| Crystal | Symmetry | Functional | Maximum e31,f of a clamped film [C m⁻²] |
|---|---|---|---|
| O3 Pb1 Pt1 | C2221 | ML-r2SCAN+U and PBEsol+U | 0.45 |
| As3 Cd2 P1 Si2 | C2 | ML-DFT-r2SCAN | 0.175 |